Estimates, from a fitted model

Columns: ML-estimated bandgap [electron volts]; ML-estimated ε_0; ML-estimated formation enthalpy [eV atom⁻¹]
CuSbSBr2 | 1.61 23.6 -0.50
Ba2Sb2O7 | 3.83 14.9 -2.40
GaAs0.64Sb0.36 (F-43m) | 0.83 14.6 -0.33
SmZnMo2O8 | 3.53 10.7 -2.43
Mg3(AsO4)2 | 5.59 6.7 -2.39
In2FeTe4 | 0.92 13.8 -0.33
Cu3O14Rb2Si5 | 3.17 5.5 -2.47
RbNd0.85Lu0.15O2 | 4.77 15.2 -2.90